Properties predicted by machine learning for real and hypothetical materials (not calculations)

With ML-HSE06, we obtain for Cs2Na3LiAc2As4 [P-3m1] a predicted band gap of 1.5 eV.